Within ML-r²SCAN, O$_{6}$P$_{2}$Sb (I4mm) is found to have an elastic stiffness C33 of 52 GPa.
MnW$_{2}$Zr$_{2}$ (I4/mmm) was studied in ML-r²SCAN, where its elastic stiffness C33 equals 219 GPa.